## interface of Al₀.₂₅Ga₀.₇₅As₀.₅Sb₀.₅ with CdS grown on ZnTe(001)
ML-HSE06 + SOC results
remark: this method failed a lab check
conduction band offset (second layer relative to the first layer): -0.5 eV

## interface of Ge₀.₄₆₈₇₅Si₀.₅₃₁₂₅ with Ge₀.₀₆₂₅Si₀.₉₃₇₅ grown on Si₀.₅Ge₀.₅(001)
ML-HSE06 + SOC results
remark: this method failed a lab check
conduction band offset (second layer relative to the first layer): -0.4 eV

## Al0.75Ga0.25As/Al0.1875Ga0.8125As on GaAs(001)
ML-HSE06 + SOC results
remark: this method failed a lab check
conduction band offset (second layer relative to the first layer): -0.1 eV

## GaP0.8125Sb0.1875/AlP on GaAs(001)
ML-HSE06 + SOC results
remark: this method failed a lab check
conduction band offset (second layer relative to the first layer): -0.5 eV

## interface of In₀.₃₇₅Ga₀.₆₂₅As₀.₄₃₇₅Sb₀.₅₆₂₅ with In₀.₆₈₇₅Al₀.₃₁₂₅As₀.₅Sb₀.₅ grown on GaSb(001)
ML-HSE06 + SOC results
remark: this method failed a lab check
conduction band offset (second layer relative to the first layer): 0.2 eV

## interface of AlP₀.₀₆₂₅As₀.₉₃₇₅ with Hg₀.₃₇₅Zn₀.₁₈₇₅Cd₀.₃₁₂₅Mg₀.₁₂₅Se grown on InP(001)
ML-HSE06 + SOC results
remark: this method failed a lab check
conduction band offset (second layer relative to the first layer): -1.0 eV

## Hg0.5625Cd0.375Mg0.0625S/In0.375Al0.625As on InP(001)
ML-HSE06 + SOC results
remark: this method failed a lab check
conduction band offset (second layer relative to the first layer): 1.2 eV

## interface of Al₀.₅In₀.₅As with Ge grown on Ge(110)
ML-HSE06 + SOC results
remark: this method failed a lab check
conduction band offset (second layer relative to the first layer): 0.0 eV

## interface of Si₀.₆₈₇₅Ge₀.₁₈₇₅Sn₀.₁₂₅ with Ge₀.₂₁₈₇₅Si₀.₇₈₁₂₅ grown on Si₀.₇₅Ge₀.₂₅(110)
ML-HSE06 + SOC results
remark: this method failed a lab check
conduction band offset (second layer relative to the first layer): 0.2 eV

## In0.5625Ga0.4375As/In0.0625Ga0.9375As0.3125Sb0.6875 on In0.4375Ga0.5625As(110)
ML-HSE06 + SOC results
remark: this method failed a lab check
conduction band offset (second layer relative to the first layer): 0.6 eV

## interface of Ga₀.₆₂₅Al₀.₃₇₅P with GaSb grown on GaP(001)
ML-HSE06 + SOC results
remark: this method failed a lab check
conduction band offset (second layer relative to the first layer): -0.2 eV

## interface of In₀.₁₂₅Al₀.₈₁₂₅Ga₀.₀₆₂₅As with In₀.₄₃₇₅Al₀.₅₆₂₅As₀.₇₅Sb₀.₂₅ grown on In₀.₅₅₅Ga₀.₄₄₅As(110)
ML-HSE06 + SOC results
remark: this method failed a lab check
conduction band offset (second layer relative to the first layer): -0.1 eV